Surrogate-model predictions

- alpha-quartz SiO2 [P3221], complex of C at an O site and Cd substituting for Si: ML-predicted HSE06 pair binding energy at total charge -4 -2.55 eV
- wurtzite AlN, single W atom replacing Al in the first coordination shell of one C atom in place of a host N atom: ML-estimated HSE06 binding energy of the -1 complex 0.58 eV